Estimates, from a fitted model

For each compound: ML-estimated static dielectric constant; ML-estimated thermal conductivity k [W m⁻¹ K⁻¹]; ML-estimated bulk modulus [GPa]; ML-estimated band gap [electron-volts]; ML-estimated melting point [kelvin]
TbTaCO6 18 2.61 133 4.38 1771
LiO4TaZn 15 2.59 121 4.31 1591
ClO10P2Pr5 14 1.68 102 4.59 1958
Ba2FeNbS6 (P21/c, #14) 22 0.85 53 0.63 1485
AuIO4 9 2.12 39.0 2.32 704
SrNd2In2O7 21 2.17 146 4.18 2115
CoFeLuO4 16 5.4 158 1.72 1855
AsBa4O12TaW 17 1.26 79 3.77 1712
Bi2Mn2O11Ti2 64 1.82 117 1.93 1437
Mg0.11Cd0.89PbO3 17 3.32 142 2.12 1321
Bi2CoMnO6 (C2/c, #15) 28 1.93 110 1.29 1301
IKOSr (Pnma, #62) 8 1.49 30.9 4.34 1264
Sr0.5Be0.5O 10 4.40 117 6.12 1990
O3SmTm 21 2.19 154 5.43 2475
Ag2O7S2 10 1.17 44.4 4.64 706
AgTa0.68Nb0.32O3 370 1.90 159 2.90 1624
HfMgNa2O4 12 4.88 108 5.92 2108
Ca2HfMoS6 22 1.41 73 1.15 1600
CdO11Ta4 37 2.67 192 4.19 1863
Na3O13PTb6 (Pnma, #62) 15 1.56 115 5.16 1963
DySnTaO6 20 3.99 176 4.18 2184
Ba0.3Sr0.7TiO3 589 4.34 151 3.35 2043
CaHf0.4Ti0.6O3 90 2.72 160 3.56 2370
MoTeSe 16 14.9 46.6 1.15 1447